Surrogate-model predictions

HfZrO4 (Pc), Si_Hf-Ta_Zr pair, an ordered alloy
functional: estimated HSE06
remark: shallow levels aren't counted
-1/-2 level, VBM-referenced: 5.12 eV

bixbyite In2O3, substitutional Y on the In site next to Cu on the In sublattice
functional: ML-predicted HSE06
remark: shallow levels aren't counted
0/-1 ionization level above the VBM: 1.32 eV

bulk 2H-WSe2, Cr_i-H_i pair
functional: ML-predicted HSE06
remark: shallow levels aren't counted
transition level above valence band (0/-1): 1.42 eV

polar orthorhombic HfO2, Sr substituting for Hf adjacent to interstitial Na
functional: surrogate HSE06
remark: shallow levels aren't counted
location of ε(-1/-3) above the valence band edge: 5.79 eV

2H-MoS2 (P63/mmc), V_Mo defect immediately neighbouring a single Ni interstitial
functional: ML-HSE06
remark: shallow levels aren't counted
energy of the -2/-3 transition above the valence band top: 1.41 eV

alpha-SnO (P4/nmm), N atom occupying an O site paired with a Si atom occupying a Sn site
functional: ML-predicted HSE06
remark: shallow levels aren't counted
0/-1 charge-state transition energy above the VBM: 0.28 eV

4H-SiC (P63mc), nearest-neighbor pair of interstitial Si and a missing C atom
functional: ML-estimated HSE06
remark: shallow levels aren't counted
0/-1 thermodynamic level (from VBM): 2.92 eV

ceria (CeO2) (Fm-3m), Fe on Ce's site next to Sr on Ce's site
functional: surrogate HSE06
remark: shallow levels aren't counted
thermodynamic charge transition level (-3/-4) from the valence band: 2.81 eV

α-Al2O3 (R-3c), Ga_Al-C_i pair
functional: ML-HSE06
remark: shallow levels aren't counted
+2/+1 ionization level above the VBM: 2.51 eV

monoclinic Ga2O3, Ti_Ga-Li_i complex
functional: ML-HSE06
remark: shallow levels aren't counted
energy of the +2/+1 transition above the valence band top: 3.11 eV

wurtzite ZnO (P63mc), 1NN complex of one As atom in place of a host O atom with Sb substituting for Zn
functional: estimated HSE06
remark: shallow levels aren't counted
+2/+1 ionization level above the VBM: 1.92 eV

cuprite Cu2O, vacancy left by a missing O atom as a nearest neighbour of a single Mn atom replacing Cu
functional: ML-estimated HSE06
remark: shallow levels aren't counted
transition level above valence band (+2/+1): 0.29 eV

α-quartz SiO2 (P3221), substitutional Lu on the Si sublattice next to substitutional N on the O sublattice
functional: surrogate HSE06
remark: shallow levels aren't counted
E(-1/-2) − E_VBM: 5.28 eV

bixbyite Sc2O3, complex of As occupying one O site and the Mg_Sc substitutional defect at nearest-neighbour separation
functional: ML-HSE06
remark: shallow levels aren't counted
transition level above valence band (+2/0): 2.56 eV

zinc-blende BN, Cl_N substitutional defect as a nearest neighbour of one Si atom in place of a host N atom
functional: ML-estimated HSE06
remark: shallow levels aren't counted
+1/-1 level relative to the VBM: 5.43 eV

germanium-I, vanadium interstitial defect paired with a Na interstitial defect
functional: ML-HSE06
remark: shallow levels aren't counted
(1+/2+) charge transition level above the VBM: 0.36 eV

monoclinic ZrO2, La occupying one Zr site next to interstitial K
functional: ML-estimated HSE06
remark: shallow levels aren't counted
energy of the +2/+1 transition above the valence band top: 0.3 eV

zinc-blende GaAs (F-43m), As on Ga's site next to Nb on Ga's site
functional: ML-estimated HSE06
remark: shallow levels aren't counted
transition level above valence band (+1/0): 0.79 eV

β-Si3N4, first-neighbour pair formed by La occupying one Si site and La on the Si sublattice
functional: ML-predicted HSE06
remark: shallow levels aren't counted
transition level above valence band (+1/0): 0.74 eV

cubic Y2O3, Ge on the Y sublattice directly beside substitutional Mg on the Y site
functional: ML-estimated HSE06
remark: shallow levels aren't counted
-3/-4 level, VBM-referenced: 5.56 eV

anatase TiO2, germanium at a titanium site paired with an oxygen atom at an interstitial site
functional: ML-HSE06
remark: shallow levels aren't counted
+1/0 level relative to the VBM: 1.26 eV

wurtzite AlN, complex of Mo substituting for Al and Si replacing an Al atom
functional: ML-predicted HSE06
remark: shallow levels aren't counted
transition level above valence band (+2/+1): 2.8 eV

quartz-type GeO2, 1NN complex of the Mg-on-Ge substitution with Ga occupying one O site
functional: ML-predicted HSE06
remark: shallow levels aren't counted
transition level above valence band (+2/+1): 2.53 eV

diamond cubic Si (Fd-3m), interstitial Na next to interstitial vanadium (V, which isn't a vacancy)
functional: ML-predicted HSE06
remark: shallow levels aren't counted
transition level above valence band (+2/+1): 0.57 eV